{"formula": "tetragonal chromium dioxide (110)/chalcopyrite copper aluminum ditelluride (110) interface", "xc": "ML-r2SCAN+rVV10", "interface dipole potential [eV]": 0.93}
{"formula": "trigonal IrGe₄(0001)/perovskite yttrium scandate (110) interface", "xc": "ML-r2SCAN+rVV10", "interface dipole potential [eV]": 2.09}
{"formula": "hexagonal LaZn₅(0001)/hexagonal Al₅C₃N(0001) interface", "xc": "ML-r2SCAN+rVV10", "interface dipole potential [eV]": 1.25}
{"formula": "C2/m Ni3Sn4(001) on R-3m AgInO2(01-12)", "xc": "ML-r2SCAN+rVV10", "interface dipole potential [eV]": -0.20}
{"formula": "monoclinic arsenic triselenide (010)/orthorhombic calcium orthostannate (101) interface", "xc": "ML-r2SCAN+rVV10", "interface dipole potential [eV]": 1.26}
{"formula": "orthorhombic magnesium tetraboride (001)/orthorhombic dicesium trisulfide (110) interface", "xc": "ML-r2SCAN+rVV10", "interface dipole potential [eV]": 1.14}
{"formula": "cubic silicon(110)/orthorhombic germanium selenide (100) interface", "xc": "ML-r2SCAN+rVV10", "interface dipole potential [eV]": 0.68}
{"formula": "hexagonal boron nitride (0001)/trigonal CuScS₂(11-20) interface", "xc": "ML-r2SCAN+rVV10", "interface dipole potential [eV]": -0.32}
{"formula": "M-LiTa₃O₈(110)/CdSb-type zinc monoarsenide (010) interface", "xc": "ML-r2SCAN+rVV10", "interface dipole potential [eV]": 0.58}
{"formula": "tetragonal hafnium oxide (001)/trigonal lanthanum oxide (0001) interface", "xc": "ML-r2SCAN+rVV10", "interface dipole potential [eV]": 1.57}
{"formula": "rhombohedral RbHoO₂(0001)/cubic lead sulfide (110) interface", "xc": "ML-r2SCAN+rVV10", "interface dipole potential [eV]": -2.06}
{"formula": "zinc-blende aluminum antimonide (110)/hexagonal boron nitride (0001) interface", "xc": "ML-r2SCAN+rVV10", "interface dipole potential [eV]": 0.24}
{"formula": "monoclinic CuAl(001)/zircon-type hafnium silicate (101) interface", "xc": "ML-r2SCAN+rVV10", "interface dipole potential [eV]": 1.72}
{"formula": "monoclinic Ni₃Sn₄(100)/chalcopyrite copper aluminum ditelluride (110) interface", "xc": "ML-r2SCAN+rVV10", "interface dipole potential [eV]": -0.37}
{"formula": "ilmenite-type calcium stannate (10-14)/cubic gallium phosphide (100) interface", "xc": "ML-r2SCAN+rVV10", "interface dipole potential [eV]": -0.69}
{"formula": "C2/c SrGeO3(11-1) on F-43m BAs(111)A, fit 2", "xc": "ML-r2SCAN+rVV10", "interface dipole potential [eV]": -1.16}
{"formula": "rhombohedral calcium cyanamide (01-12)/cubic barium zirconate (110) interface", "xc": "ML-r2SCAN+rVV10", "interface dipole potential [eV]": -0.52}
{"formula": "cubic cadmium sulfide (100)/L-Mg₂NF(001) interface", "xc": "ML-r2SCAN+rVV10", "interface dipole potential [eV]": 1.01}
{"formula": "tetragonal bismuth oxyselenide (101)/trirutile magnesium antimonate (100) interface, coincidence cell 2", "xc": "ML-r2SCAN+rVV10", "interface dipole potential [eV]": -1.86}
{"formula": "fcc gold(100)/rhombohedral Ge₄As₂Te₇(0001) interface", "xc": "ML-r2SCAN+rVV10", "interface dipole potential [eV]": 0.78}
{"formula": "cubic Pd₁₃Te₃(100)/orthorhombic bismuth sulfide (100) interface", "xc": "ML-r2SCAN+rVV10", "interface dipole potential [eV]": 0.16}
{"formula": "tetragonal copper cadmium germanium selenide (103)/monoclinic Y₂MoO₆(010) interface", "xc": "ML-r2SCAN+rVV10", "interface dipole potential [eV]": 0.01}
{"formula": "P63/mmc PtSb(10-10) on P63/mmc BaAgP(10-10)", "xc": "ML-r2SCAN+rVV10", "interface dipole potential [eV]": 1.01}
{"formula": "chalcopyrite copper indium telluride (001)/trigonal GST(0001) interface", "xc": "ML-r2SCAN+rVV10", "interface dipole potential [eV]": 0.44}